Estimated by a model fitted to DFT

compound & functional & remark & result \\
\hline
AlB2(0001) (P6/mmm)/Ni2Ge(100) (Pnma) junction & estimated r2SCAN+rVV10 & - & work of separation (WoS) 3.09 J/m2 \\
KAuO2(001) (Pmmm)/As2Te3(001) (C2/m) junction & estimated r2SCAN+rVV10 & - & work of separation (WoS) 0.22 J/m2 \\
ZrSiSe(001) (P4/nmm)/C(100) (Fd-3m) junction & estimated r2SCAN+rVV10 & this method failed a lab check: work of separation & work of separation (WoS) 1.87 J/m2 \\
Rh2P(110) (Fm-3m)/NaCl(100) (Fm-3m) junction & estimated r2SCAN+rVV10 & this method failed a lab check: work of separation & work of separation (WoS) 0.44 J/m2 \\
Bi3Se4(0001) (R-3m)/MgBr2(0001) (P-3m1) junction & estimated r2SCAN+rVV10 & this method failed a lab check: work of separation & work of separation (WoS) 0.18 J/m2 \\
CuPd(110) on BN(110) (zinc blende structure) & estimated r2SCAN+rVV10 & this method failed its lab check & interfacial cleavage energy 1.62 J/m2 \\
MgB9N(0001) (R-3m)/CdTe(111)B (F-43m) junction & estimated r2SCAN+rVV10 & - & work of separation (WoS) 0.76 J/m2 \\
Ag2BaSnS4(010) (I222)/GdTaO4(010) (P2/c) junction & estimated r2SCAN+rVV10 & - & work of separation (WoS) 0.52 J/m2 \\